Rough figures, taken from calculations and perturbed at random

At the approximate DFT-HSE06 level, substitutional Li on the Al site next to substitutional S on the N site in w-AlN shows a (+/0) donor level above the valence band of 0.74 eV.
According to approximate DFT-HSE06, C on Ge's site next to N on Ge's site in diamond-cubic Ge (space group Fd-3m) has a (2-/3-) triple acceptor level above the valence band of 0.43 eV.
At the approximate DFT-HSE06 level, Si on Hf's site next to a vacancy of O in HfO2 (space group Pca21) shows a (2-/3-) triple acceptor level above the valence band of 5.15 eV.
At the approximate DFT-HSE06 level, Ge at a substitutional site next to a Si interstitial in c-Si shows a (0/-) acceptor level above the valence band of 0.92 eV.
At the approximate DFT-HSE06 level, substitutional C on the O site next to a vacant O site in α-Al2O3 (remark: C_O–v_O(+5) can rearrange into a lower defect; C_O–v_O(+5) may not be converged; C_O–v_O(+4) may not be converged) shows a (5+/4+) transition level above the valence band of 0.93 eV.
At the approximate DFT-HSE06 level, an O interstitial next to an O interstitial in c-In2O3 shows a (2+/+) double donor level above the valence band of 0.88 eV.
According to approximate DFT-HSE06, substitutional F on the O site next to substitutional Sb on the Sn site in rutile SnO2 (remark: at or just beyond a band edge in HSE06) has a (2+/0) transition level above the valence band of 3.23 eV.
At the approximate DFT-HSE06 level, substitutional As on the Si site next to a vacant Si site in zinc blende Si0.5Ge0.5 (alloy with ordered site occupancy) (remark: As_Si–v_Si(-2) can rearrange into a lower defect; As_Si–v_Si(-3) can rearrange into a lower defect) shows a (2-/3-) triple acceptor level above the valence band of 1.19 eV.
At the approximate DFT-HSE06 level, Sc on Si's site next to Si on C's site in 4H-SiC (space group P63mc) shows a (+/0) donor level above the valence band of 1.24 eV.
According to approximate DFT-HSE06, substitutional F on the O site next to substitutional Si on the La site in hexagonal La2O3 (remark: some electrons of F_O–Si_La(-5) may be the host's own; F_O–Si_La(-5) may not be converged; the host may rearrange around F_O–Si_La(-5)) has a (0/5-) transition level above the valence band of 4.83 eV.
According to approximate DFT-HSE06, substitutional F on the O site next to substitutional N on the O site in rhombohedral LaAlO3 has a (+/0) donor level above the valence band of 2.49 eV.
According to approximate DFT-HSE06, substitutional C on the O site next to substitutional Hf on the Zr site in monoclinic ZrO2 (space group P2_1/c) (remark: C_O–Hf_Zr(+6) may not be converged) has a (6+/4+) transition level above the valence band of 2.36 eV.
At the approximate DFT-HSE06 level, Sn on Ga's site next to interstitial H in wurtzite GaN (space group P63mc) shows a (2+/0) transition level above the valence band of 2.52 eV.
According to approximate DFT-HSE06, substitutional Al on the Hf site next to substitutional W on the Hf site in monoclinic ordered Hf0.5Zr0.5O2 (space group Pc) (alloy with ordered site occupancy) has a (+/0) donor level above the valence band of 3.16 eV.
At the approximate DFT-HSE06 level, substitutional C on the S site next to substitutional Ti on the Mo site in molybdenite (MoS2) (space group P6_3/mmc) shows a (-/2-) double acceptor level above the valence band of 0.49 eV.
According to approximate DFT-HSE06, substitutional Si on the Sb site next to a vacant Ga site in zinc blende GaSb (remark: Si_Sb–v_Ga can rearrange into a lower defect) has a (2-/3-) triple acceptor level above the valence band of 0.55 eV.
At the approximate DFT-HSE06 level, substitutional Al on the Y site next to substitutional Si on the Y site in cubic Y2O3 (space group Ia-3) shows a (+/-) transition level above the valence band of 5.06 eV.
At the approximate DFT-HSE06 level, substitutional S on the N site next to substitutional Si on the B site in cubic BN (space group F-43m) shows a (2+/+) double donor level above the valence band of 3.81 eV.
According to approximate DFT-HSE06, Si on N's site next to interstitial O in β-Si3N4 (space group P63/m) (remark: Si_N–O_i(+3) can rearrange into a lower defect; the host may rearrange around Si_N–O_i(+3); Si_N–O_i(+1) can rearrange into a lower defect; the host may rearrange around Si_N–O_i(+1); Si_N–O_i can rearrange into a lower defect) has a (3+/+) transition level above the valence band of 0.85 eV.
At the approximate DFT-HSE06 level, a H interstitial next to a H interstitial in zinc blende GaP (remark: at or just beyond a band edge in HSE06) shows a (2+/0) transition level above the valence band of 0.14 eV.
At the approximate DFT-HSE06 level, interstitial F next to interstitial H in alpha-quartz SiO2 (space group P3221) shows a (+/0) donor level above the valence band of 0.7 eV.
At the approximate DFT-HSE06 level, substitutional Al on the Ga site next to substitutional N on the O site in monoclinic InGaZnO4 (space group P2/m) (alloy with ordered site occupancy) (remark: Al_Ga–N_O(+4) has rearranged away from the named sites; Al_Ga–N_O(+4) may not be converged) shows a (4+/2+) transition level above the valence band of 1.31 eV.
According to approximate DFT-HSE06, substitutional In on the Ga site next to substitutional S on the O site in beta-Ga2O3 (space group C2/m) has a (2+/0) transition level above the valence band of 1.21 eV.
According to approximate DFT-HSE06, substitutional As on the Ge site next to substitutional As on the Ge site in rutile GeO2 (remark: at or just beyond a band edge in HSE06) has a (0/2-) transition level above the valence band of 4 eV.